Surrogate-model predictions

Formula, Space group, System, Functional, Binding energy (positive if they attract) (B_Hf(0) + Mg_Hf(0) → B_Hf–Mg_Hf(0)) [eV]
monoclinic HfO2, P21/c, nearest-neighbour pair of substitutional B on the Hf site and Mg substituting for Hf, ML-estimated HSE06, 1.37